# Approximate values from a learned model for materials that may not exist (not simulated directly)

With ML-r²SCAN+rVV10, we obtain for rhombohedral AcCsS2 (R-3m) a CBM effective mass of 0.54 mₑ.

Calculations on the (103) surface of tetragonal In2Y3Zr12 (P4mm) with ML-r²SCAN+rVV10 yield an electron work function of 3.75 eV.

With ML-HSE06, we obtain for CaMgS2 (P4/mmm) a high-frequency dielectric constant ε∞ of 4.85.

Calculations on the Hg0.125Cd0.875Te/Zn0.3125Cd0.1875Mg0.5Te heterojunction, coherently strained to (110)-oriented CdTe with ML-HSE06 + SOC (remark: this method failed a lab check) yield a valence-band edge of the first layer above that of the second layer of 0.33 eV.

With ML-r²SCAN+rVV10, we obtain for rhombohedral K4Nb2Pd6Se5 (R-3m) a ΔEf of -0.74 eV per atom.

With ML-r²SCAN+rVV10, we obtain for amorphous In78Fe13W9 oxide (remark: a learned potential made the glass) a material density of 6.80 g/cm3.

Calculations on a film of cubic LaSn3(110) on tetragonal WSi2(101) with ML-r²SCAN+rVV10 (remark: this method failed a lab check) yield an ideal work of separation of 1.90 J m-2.

With ML-r2SCAN, we obtain for Mn3Ge (Pm-3n) (remark: without LO-TO splitting) a highest Γ-point phonon frequency of 274 cm-1.

With ML-r2SCAN, we obtain for monoclinic K2LiO4Ta (P21/m) a shear modulus of 16.8 GPa.

With an ML model of a dielectric-dependent hybrid + SOC, we obtain for the LaInO3/K0.5Na0.5Ta0.5Nb0.5O3 heterojunction, coherently strained to (001)-oriented NdScO3 (remark: this method failed a lab check) a conduction-band edge of the second layer above that of the first layer of -1.76 eV.

Calculations on O_i in monoclinic Ir2O7Y2 (C2/m) with ML-r²SCAN with HSE06 band edges (remark: further charges may be stable) yield an E(+/0) - E_VBM of 0.53 eV.

Calculations on tetragonal BLiSi2 (P42/nmc) with ML-r2SCAN yield a bulk elastic modulus of 107 GPa.